Machine-learning estimates, not calculations

[ML-predicted HSE06] θ-aluminium oxide, Cd_Al-F_i complex (remark: shallow levels aren't counted): transition level below conduction band (0/-1) = 5.22 eV
[ML-HSE06] 4H-carborundum (space group P63mc, hexagonal), F_C-F_C complex (remark: shallow levels aren't counted): transition level above valence band (+4/+2) = 0.7 eV
[surrogate HSE06] monoclinic hafnium dioxide (space group P21/c, monoclinic), N_O-Na_i complex (remark: shallow levels aren't counted): transition level above valence band (0/-2) = 5.68 eV
[estimated HSE06] zinc-blende GaAs (space group F-43m), Be on Ga's site next to Sr on Ga's site: binding energy (positive if they attract) (Fermi level at the conduction band's bottom) = -0.05 eV
[ML-HSE06] wurtzite AlN (space group P63mc), As on N's site next to Fe on Al's site (remark: shallow levels aren't counted): transition level above valence band (+4/+3) = 0.09 eV
[estimated HSE06] diamond cubic elemental silicon (space group Fd-3m, cubic), Ag_Si-Ni_i complex: binding energy (positive if they attract) (Ag_Si(-1) + Ni_i(0) → Ag_Si–Ni_i(-1)) = 0.9 eV
[surrogate HSE06] β-gallia, Ga_i-Ga_i complex: binding energy (positive if they attract) (Ga_i(+1) + Ga_i(+1) + 2 e⁻ → Ga_i–Ga_i(0)) = 0.69 eV
[ML-estimated HSE06] zirconium oxide (space group P42/nmc, tetragonal), Mg_i diffusion, tetragonal, doubly positive: migration barrier = 2.01 eV
[ML-HSE06] quartz (silicon(IV) oxide) (space group P3221, trigonal), P_O-Na_i complex: binding energy (positive if they attract) (between neutral defects) = 4.7 eV
[surrogate HSE06] α-gallium mononitride, F_N-Na_i complex: binding energy (positive if they attract) (F_N(+2) + Na_i(+1) → F_N–Na_i(+3)) = -1 eV
[estimated HSE06] ordered Hf0.5Zr0.5O2 (space group Pc, monoclinic), P_Hf-Ta_Zr complex, ordered alloy structure (remark: shallow levels aren't counted): transition level above valence band (-1/-2) = 4.83 eV
[ML-predicted r2SCAN] cadmium(II) telluride (space group F-43m, cubic), C_i diffusion, zinc-blende, net charge 0: migration barrier = 0.77 eV
[ML-r2SCAN] ZnTe (space group F-43m), Ta migration by the interstitial mechanism, zinc-blende, charge +3: migration barrier = 1.55 eV
[ML-predicted HSE06] A-type lanthanum(III) oxide, Mg_La-Se_O complex (remark: shallow levels aren't counted): transition level above valence band (+1/-1) = 1.99 eV
[ML-HSE06] C (space group Fd-3m), Al on C's site next to interstitial F (remark: shallow levels aren't counted): transition level above valence band (0/-1) = 1.68 eV
[ML-estimated HSE06] 2H-WS2 (space group P63/mmc), Li on W's site next to Se on S's site (remark: shallow levels aren't counted): transition level below conduction band (-1/-2) = 0.72 eV
[surrogate HSE06] rutile germanium oxide, La_Ge-K_i complex (remark: shallow levels aren't counted): transition level above valence band (+1/0) = 0.59 eV
[ML-HSE06] hexagonal boron nitride, Be_B-Si_N complex (remark: shallow levels aren't counted): transition level above valence band (+3/+2) = 0.78 eV
[surrogate HSE06] bixbyite indium sesquioxide (space group Ia-3, cubic), Nb_In-Li_i complex: binding energy (positive if they attract) (Nb_In(+2) + Li_i(+1) → Nb_In–Li_i(+3)) = -0.61 eV
[estimated HSE06] CuAu-I ordered InGaAs2 (space group P-4m2), Si on In's site next to Ti on Ga's site, an ordered alloy: binding energy (positive if they attract) (Fermi level at the conduction band's bottom) = -0.29 eV
[estimated HSE06] indium gallium zinc oxide (space group P2/m, monoclinic), Be_In-Si_Zn complex, ordered alloy structure: binding energy (positive if they attract) (Be_In(0) + Si_Zn(+2) → Be_In–Si_Zn(+2)) = 0.23 eV
[ML-predicted HSE06] wurtzite ZnO (space group P63mc), P on Zn's site next to S on O's site (remark: shallow levels aren't counted): transition level above valence band (+3/+1) = 1.6 eV
[ML-predicted HSE06] zircon-type hafnium(IV) silicate, Lu_Si-Mn_Si complex: binding energy (positive if they attract) (between neutral defects) = 1.37 eV
[ML-estimated HSE06] cubic Y2O3 (space group Ia-3), Mn on Y's site next to interstitial Li: binding energy (positive if they attract) (between neutral defects) = 3.64 eV
[surrogate HSE06] 2H-tungsten(IV) selenide (space group P63/mmc, hexagonal), F_Se-Hf_W complex: binding energy (positive if they attract) (Fermi level at the conduction band's bottom) = 1.1 eV
[ML-predicted r2SCAN] yttrium(III) fluoride (space group Pnma, orthorhombic), vacancy-mediated oxygen diffusion on the fluorine sublattice, orthorhombic, doubly negative: migration barrier = 1.46 eV
[estimated r2SCAN] titanium(IV) oxide (space group I41/amd, tetragonal), vacancy-mediated zinc diffusion on the titanium sublattice, anatase, net charge -4: migration barrier = 2.21 eV
[surrogate HSE06] beta-trisilicon tetranitride, B_Si-Te_N complex (remark: shallow levels aren't counted): transition level above valence band (+1/0) = 1.15 eV
[ML-predicted HSE06] zinc-blende ZnS (space group F-43m), Fe on Zn's site next to Hf on Zn's site: binding energy (positive if they attract) (between neutral defects) = 0.33 eV
[ML-predicted HSE06] gallium(III) antimonide (space group F-43m, cubic), Mn_i diffusion, zinc-blende, net charge 0: migration barrier = 0.36 eV
[estimated HSE06] diamond-cubic germanium, B_Ge-Co_i complex: binding energy (positive if they attract) (B_Ge(-1) + Co_i(+1) → B_Ge–Co_i(0)) = 0.39 eV